crystal	symmetry	functional	worst-axis resistivity scaling figure of merit ρ<sub>0</sub> × λ [×10⁻¹⁶ Ω m²]
monoclinic Sc<sub>6</sub>SnGe<sub>2</sub>Se<sub>3</sub>	C2/m	ML-r²SCAN	56
tetragonal BiScZr<sub>2</sub>Sb<sub>2</sub>	P4/nmm	ML-r²SCAN	53
ThNi2Pt3	Cmcm	ML-r²SCAN	20.3
tetragonal ZrRu<sub>5</sub>Al<sub>4</sub>	P4/mmm	ML-r²SCAN	14.1
trigonal Ca<sub>3</sub>Cu<sub>2</sub>IrP<sub>9</sub>	P-3m1	ML-r²SCAN	46.3
rhombohedral Zr<sub>2</sub>Cu<sub>3</sub>Ca	R-3m	ML-r²SCAN	20.6
trigonal BaCaGe<sub>2</sub>Zn<sub>2</sub>	P-3m1	ML-r²SCAN	203
rhombohedral Sr<sub>6</sub>Ca<sub>3</sub>LaRePt<sub>2</sub>	R-3m	ML-r²SCAN	49.2